ML-r2SCAN with HSE06 band edges gives a substitutional vanadium impurity at the gallium site in GaAlAs2 (space group P-4m2, no. 115) (in the growth that favours it most) (remark: further charges may be stable) a defect formation energy with EF halfway between the VBM and CBM of 1.22 eV.

ML-r2SCAN with HSE06 band edges predicts that the Va_In defect in Ag2In2Se3S (space group P2_1, no. 4) (in the growth that favours it most) (remark: further charges may be stable) has a defect formation energy with EF halfway between the VBM and CBM of 2.21 eV.

ML-r2SCAN+rVV10 with HSE06 band edges predicts that the In_Sn defect in CaSn3S4 (space group P2_1, no. 4) (in the growth that favours it most) (remark: further charges may be stable) has a defect formation energy with EF halfway between the VBM and CBM of 0.30 eV.

ML-r2SCAN with HSE06 band edges gives the Ba_Fe defect in FeBaS2 (space group P-4m2, no. 115) (in the growth that favours it most) (remark: further charges may be stable) a defect formation energy with EF halfway between the VBM and CBM of 2.77 eV.

ML-r2SCAN+rVV10 with HSE06 band edges gives the Sc_Ge defect in Al4GeTe4 (space group I-4, no. 82) (in the growth that favours it most) (remark: further charges may be stable) a defect formation energy with EF halfway between the VBM and CBM of 2.39 eV.

ML-r2SCAN with HSE06 band edges gives the Al_Si defect in Ag2HgSiSe2S2 (space group C2, no. 5) (in the growth that favours it most) (remark: further charges may be stable) a defect formation energy with EF halfway between the VBM and CBM of 0.41 eV.

an ML model of the study of a defect (r2SCAN, against HSE06's band edges) gives the Hf_Y defect in YScSe3 (space group Pnma, no. 62) (remark: further charges may be stable) a ΔHf of the defect at EF = E_VBM + Eg/2 in its most favorable growth limit of 0.40 eV.

an ML model of the study of a defect (r2SCAN+rVV10, against HSE06's band edges) predicts that the Co_i defect in P16Se21S3 (space group Pna2_1, no. 33) (remark: further charges may be stable) has a ΔHf of the defect at EF = E_VBM + Eg/2 in its most favorable growth limit of 1.89 eV.

an ML model of the study of a defect (r2SCAN, against HSE06's band edges) predicts that interstitial H in Sr2GeO4 (space group Pna21) (remark: further charges may be stable) has a ΔHf of the defect at EF = E_VBM + Eg/2 in its most favorable growth limit of 0.55 eV.

ML-r2SCAN with HSE06 band edges gives the Si_Mg defect in magnesium silicon nitride (MgSiN2) (space group Pna2_1, no. 33) (in the growth that favours it most) (remark: further charges may be stable) a defect formation energy with EF halfway between the VBM and CBM of 1.91 eV.

an ML model of the study of a defect (r2SCAN, against HSE06's band edges) gives the B_i defect in ZrSnO4 (space group Cmmm, no. 65) (remark: further charges may be stable) a ΔHf of the defect at EF = E_VBM + Eg/2 in its most favorable growth limit of -0.47 eV.

ML-r2SCAN with HSE06 band edges gives the C_O defect in Pr5Si2O8(SeO3)3F (space group P-1, no. 2) (in the growth that favours it most) (remark: further charges may be stable) a defect formation energy with EF halfway between the VBM and CBM of 5.59 eV.

ML-r2SCAN with HSE06 band edges predicts that the Va_S defect in MgY2S4 (space group Pnma, no. 62) (in the growth that favours it most) (remark: further charges may be stable) has a defect formation energy with EF halfway between the VBM and CBM of 0.77 eV.

an ML model of the study of a defect (r2SCAN, against HSE06's band edges) gives the Sb_Se defect in CuGaSeS (space group I2_12_12_1, no. 24) (remark: further charges may be stable) a ΔHf of the defect at EF = E_VBM + Eg/2 in its most favorable growth limit of 1.22 eV.

an ML model of the study of a defect (r2SCAN, against HSE06's band edges) gives the H_i defect in ZnBeTe2 (space group Pmc2_1, no. 26) (remark: further charges may be stable) a ΔHf of the defect at EF = E_VBM + Eg/2 in its most favorable growth limit of 1.42 eV.

an ML model of the study of a defect (r2SCAN+rVV10, against HSE06's band edges) predicts that the H_i defect in Pb2SbI (space group R-3m, no. 166) (remark: further charges may be stable) has a ΔHf of the defect at EF = E_VBM + Eg/2 in its most favorable growth limit of 1.46 eV.

ML-r2SCAN with HSE06 band edges gives the Va_Ta defect in Sr2InTaO6 (space group Fm-3m, no. 225) (in the growth that favours it most) (remark: further charges may be stable) a defect formation energy with EF halfway between the VBM and CBM of 3.41 eV.

ML-r2SCAN with HSE06 band edges predicts that the Al_Zn defect in Mg2CdZnS4 (space group I-42m, no. 121) (in the growth that favours it most) (remark: further charges may be stable) has a defect formation energy with EF halfway between the VBM and CBM of -0.59 eV.

ML-r2SCAN with HSE06 band edges predicts that the Va_Ba defect in BaSi7N10 (space group Pc, no. 7) (in the growth that favours it most) (remark: further charges may be stable) has a defect formation energy with EF halfway between the VBM and CBM of 2.69 eV.

ML-r2SCAN with HSE06 band edges gives the Va_Ca defect in CaAs4 (space group P4_12_12, no. 92) (in the growth that favours it most) (remark: further charges may be stable) a defect formation energy with EF halfway between the VBM and CBM of 1.33 eV.

ML-r2SCAN with HSE06 band edges gives the Ga_Cd defect in CdGa4As4Te (space group R3m, no. 160) (in the growth that favours it most) (remark: further charges may be stable) a defect formation energy with EF halfway between the VBM and CBM of 0.01 eV.

ML-r2SCAN+rVV10 with HSE06 band edges predicts that the B_Ge defect in Ag2CdGeTe2Se2 (space group C2, no. 5) (in the growth that favours it most) (remark: further charges may be stable) has a defect formation energy with EF halfway between the VBM and CBM of 1.09 eV.

ML-r2SCAN with HSE06 band edges gives the Li_Cd defect in Cu2CdGeSe3S (space group Cm, no. 8) (in the growth that favours it most) (remark: further charges may be stable) a defect formation energy with EF halfway between the VBM and CBM of 0.17 eV.

an ML model of the study of a defect (r2SCAN+rVV10, against HSE06's band edges, with one trapped carrier's self-interaction removed) gives the Ca_Y defect in Li2Y2PaS6 (space group C2/m, no. 12) (remark: further charges may be stable) a ΔHf of the defect at EF = E_VBM + Eg/2 in its most favorable growth limit of 0.19 eV.

an ML model of the study of a defect (r2SCAN, against HSE06's band edges) gives the Ga_i defect in magnesium silicide (Mg2Si) (space group Fm-3m, no. 225) (remark: further charges may be stable) a ΔHf of the defect at EF = E_VBM + Eg/2 in its most favorable growth limit of 1.75 eV.

ML-r2SCAN with HSE06 band edges gives the Nb_Mo defect in Sr3MoN4 (space group Pmn2_1, no. 31) (in the growth that favours it most) (remark: further charges may be stable) a defect formation energy with EF halfway between the VBM and CBM of 1.00 eV.

ML-r2SCAN with HSE06 band edges predicts that C on As's site in Hf2RhIrAs2 (space group Pm) (in the growth that favours it most) (remark: further charges may be stable) has a defect formation energy with EF halfway between the VBM and CBM of 5.14 eV.

ML-r2SCAN with HSE06 band edges predicts that the Sr_Y defect in CaFe2O4-type strontium yttrium oxide (in the growth that favours it most) (remark: further charges may be stable) has a defect formation energy with EF halfway between the VBM and CBM of -0.27 eV.

ML-r2SCAN with HSE06 band edges gives S on F's site in Ba2Y(CO3)2F3 (space group Pbcn) (in the growth that favours it most) (remark: further charges may be stable) a defect formation energy with EF halfway between the VBM and CBM of 1.49 eV.

ML-r2SCAN+rVV10 with HSE06 band edges predicts that the Va_As defect in AgBeZnAsTe4 (space group I-4, no. 82) (in the growth that favours it most) (remark: further charges may be stable) has a defect formation energy with EF halfway between the VBM and CBM of 0.63 eV.

an ML model of the study of a defect (r2SCAN, against HSE06's band edges) predicts that the H_i defect in FeSb2S4 (space group Pnma, no. 62) (remark: further charges may be stable) has a ΔHf of the defect at EF = E_VBM + Eg/2 in its most favorable growth limit of 1.17 eV.

ML-r2SCAN with HSE06 band edges gives the S_As defect in boron arsenide (BAs) (space group F-43m, no. 216) (in the growth that favours it most) (remark: further charges may be stable) a defect formation energy with EF halfway between the VBM and CBM of 1.85 eV.